Crystal, Symmetry, Case, Method, Remark, Result
"SnO2–SiO2–Ga2O3 glass (62.6 mol% SnO2, 27.5 mol% SiO2, 9.9 mol% Ga2O3)", -, -, ML-r2SCAN with HSE06's shift, a learned potential made the glass; this method failed a lab check, predicted Tauc gap 2.93 eV
potassium metaborate, R-3c, -, ML-r²SCAN, -, ε_s 5.73
crystalline Mo3HfN4 on top of amorphous SiO2, -, -, ML-r²SCAN, a learned potential made the glass, unrelaxed work of separation 1.08 J/m^2
(001) AlGa4N5 surface, P-4m2, -, ML-r²SCAN, -, ionisation energy 5.48 eV
"InxGa1−xAs (x = 0.125)/Si, (110) orientation, at the in-plane lattice constant of Ge", -, -, ML-HSE06+SOC, this method failed a lab check, valence-band edge of In0.125Ga0.875As above that of Si 0.14 eV
Ca3Ge2O14Sc3Ta, P321, -, ML-HSE, -, high-frequency relative permittivity 3.46
Ge6Pd3Zn2Zr10, Cm, -, ML-r²SCAN, -, intraband plasma frequency 2.21 eV
IrMg3Pd2Sc3, P-62m, -, ML-r²SCAN, -, intraband plasma frequency 3.20 eV
La4InBi3O15, Ia-3, "(111) surface, from the bulk band edges", ML-r²SCAN, -, ionisation energy 6.38 eV
(10-10) AsC2Zr4 surface, P6_3/mmc, -, ML-r²SCAN, -, vacuum work function 3.70 eV
amorphous P12Si7S61Te20, -, -, ML-r2SCAN+D3, a learned potential made the glass, formation energy -0.17 eV per atom
HO4TlY2, P2_1/m, -, ML-r²SCAN, -, enthalpy of formation -2.64 eV per atom
TaPt3 on c-BN(001), -, -, ML-r2SCAN with HSE06 band edges, this method failed a lab check, n-type barrier height 3.37 eV
CdPS4Se7Si2Sr5, P2_1, -, ML-r2SCAN and r2SCAN+rVV10, -, ε_s 11.6
"Al2O3–MgO–SiO2 glass (40.8 mol% Al2O3, 35.2 mol% MgO, 23.9 mol% SiO2)", -, -, an ML model of a learned potential, -, density 2.77 g/cc
AlCoO2, I-42d, "Co_i diffusion, ion charge: 1, path: the easiest", ML-r2SCAN on a learned potential's paths, -, migration energy barrier 0.72 eV